Approximate values from a learned model for materials that may not exist (not simulated directly).

We ran an ML model of a learned potential on amorphous (Al2O3)0.626(La2O3)0.243(SiO2)0.131 and found that its mass density is 3.97 g/cm^3. We ran an ML model of a learned potential on amorphous (Al2O3)0.351(SrO)0.405(SiO2)0.243 and found that its mass density is 3.29 g/cm^3. When amorphous (SiO2)0.599(MgO)0.271(La2O3)0.102(Ta2O5)0.028 is calculated with an ML model of a learned potential, the mass density is 3.64 g/cm^3. When amorphous (Ta2O5)0.331(GeO2)0.561(Y2O3)0.108 is calculated with an ML model of a learned potential, the mass density is 5.43 g/cm^3. We ran an ML model of a learned potential on amorphous Al70Mg15La9As6 oxide and found that its mass density is 3.42 g/cm^3. We ran an ML model of a learned potential on amorphous As18Ga3Se59S20 and found that its mass density is 3.80 g/cm^3. We ran an ML model of a learned potential on amorphous (Al2O3)0.29(MgO)0.426(SiO2)0.284 and found that its mass density is 2.74 g/cm^3. We ran an ML model of a learned potential on amorphous (La2O3)0.389(MgO)0.611 and found that its mass density is 5.07 g/cm^3. We ran an ML model of a learned potential on amorphous (SiO2)0.44(MgO)0.35(SrO)0.21 and found that its mass density is 3.11 g/cm^3. We ran an ML model of a learned potential on amorphous Sb16Se84 and found that its mass density is 4.61 g/cm^3. We ran an ML model of a learned potential on amorphous Si65Al28Y7 oxynitride with 6% N and found that its mass density is 2.61 g/cm^3. When amorphous Si0.55Mg0.45O0.82N0.48 is calculated with an ML model of a learned potential, the mass density is 2.78 g/cm^3. When amorphous Sb96Ta4 oxide is calculated with an ML model of a learned potential, the mass density is 4.50 g/cm^3. When amorphous Sb87Y13 oxynitride with 13% N is calculated with an ML model of a learned potential, the mass density is 5.02 g/cm^3. When amorphous Si9As34Te21Se36 (at.%) is calculated with an ML model of a learned potential, the mass density is 4.32 g/cm^3. When amorphous Ge11Sb8Se65S16 (at.%) is calculated with an ML model of a learned potential, the mass density is 3.98 g/cm^3.